Output of a DFT surrogate for known or invented materials (not simulated directly)

Formula; Theory; Remark; Average bond length [Å]
amorphous Co53Pt23Si10Zr14; ML-DFT-r2SCAN; a learned potential made the glass; 2.67
amorphous Si–N–H (74 at.% Si, 17 at.% N and 9 at.% H, mass density 2.344 g cm⁻³); ML-r2SCAN+rVV10; a learned potential made the glass; 2.18
amorphous Fe59Si41 oxide; ML-r2SCAN+rVV10; a learned potential made the glass; 1.85
amorphous In21S79; ML-r2SCAN+rVV10; a learned potential made the glass; 2.42